At the ML-r²SCAN+rVV10 level, C14H10Br2CuS4 (P2_1/c, no. 14) shows an electron effective mass m* of 11.7 m0.
At the ML-r²SCAN+rVV10 level, C16H20PdS6N6O22 (P-1, no. 2) shows an electron effective mass m* of 17.9 m0.
According to ML-r²SCAN+rVV10, Sr14ScP7I10 (P-1, no. 2) has an electron effective mass m* of 0.87 m0.
According to ML-r²SCAN+rVV10, BaHfSn4S8 (P-3m1, no. 164) has an electron effective mass m* of 0.59 m0.
At the ML-r2SCAN level, Zn3Lu4O9 (C2/c, no. 15) shows an electron effective mass m* of 0.41 m0.
At the ML-r²SCAN+rVV10 level, Li3CdScSe4 (P2_1/c, no. 14) shows an electron effective mass m* of 1.65 m0.
At the ML-r2SCAN level, GdZrO4 (Pbam, no. 55) shows an electron effective mass m* of 2.38 m0.
At the ML-r²SCAN+U level, Ba3YMo2O9 (Cm, no. 8) shows an electron effective mass m* of 2.60 m0.
According to ML-r2SCAN, Ho4B6O15 (C2/c) has an electron effective mass m* of 2.05 m0.
At the ML-r²SCAN+U+rVV10 level, Cs2CaMnCl6 (Fm-3m) shows an electron effective mass m* of 3.7 m0.
According to ML-r2SCAN, Cd5V3O12Cl (P63/m) has an electron effective mass m* of 4.1 m0.
According to ML-r2SCAN, AgOsCl6 (P4_2/m, no. 84) has an electron effective mass m* of 5.1 m0.
At the ML-r2SCAN level, Sc2MoO5 (P4_2/m, no. 84) shows an electron effective mass m* of 2.34 m0.
According to ML-r²SCAN+U, without spin-orbit coupling, over all directions, MgSc2MoO6 (P1, no. 1) has an electron effective mass m* of 9.3 m0.
At the ML-r²SCAN+rVV10 level, C6H9N3S5 (P-1, no. 2) shows an electron effective mass m* of 3.7 m0.
At the ML-r2SCAN level, Zn(BF4)2 (C2/c, no. 15) shows an electron effective mass m* of 0.79 m0.
At the ML-r2SCAN level, K2CdC6N6 (P-1, no. 2) shows an electron effective mass m* of 4.4 m0.
At the ML-r²SCAN+rVV10 level, Li2Sr2Sn2Te5 (P-3m1) shows an electron effective mass m* of 0.30 m0.
According to ML-r²SCAN+U, Li2NiGeO4 (Imma, no. 74) has an electron effective mass m* of 0.49 m0.
At the ML-r2SCAN level, RaCaNp2O8 (P2/c, no. 13) shows an electron effective mass m* of 10.4 m0.
According to ML-r²SCAN+U, CsCrW2O8 (P-3m1, no. 164) has an electron effective mass m* of 2.67 m0.
According to ML-r²SCAN+U, K4Sc3CrO8 (R-3m) has an electron effective mass m* of 2.01 m0.
At the ML-r²SCAN+rVV10 level, KRb2BeAs3 (P-1) shows an electron effective mass m* of 0.91 m0.
At the ML-r2SCAN level, Li4VTe4 (C2/m, no. 12) shows an electron effective mass m* of 2.16 m0.
At the ML-r2SCAN level, TlI2PO3S (Cm, no. 8) shows an electron effective mass m* of 0.79 m0.
According to ML-r2SCAN, LiScPtGe (F-43m, no. 216) has an electron effective mass m* of 1.31 m0.
According to ML-HSE06 with spin-orbit coupling where it matters, over all directions, MgIn3MoSN5 (P3m1) has an electron effective mass m* of 0.42 m0.
At the ML-r2SCAN level, GaSb3(PO4)6 (R3) shows an electron effective mass m* of 0.69 m0.
At the ML-r²SCAN, without spin-orbit coupling, over all directions level, SrHfN2 (R-3m, no. 166) shows an electron effective mass m* of 0.28 m0.
According to ML-r²SCAN+rVV10, PtIr2(NH3)10Cl10 (C2/m) has an electron effective mass m* of 3.3 m0.
At the ML-r2SCAN level, AgCuAlF6 (P-31c, no. 163) shows an electron effective mass m* of 26.2 m0.
At the ML-r²SCAN+rVV10 level, Ra2CaSe3 (P-3m1, no. 164) shows an electron effective mass m* of 0.44 m0.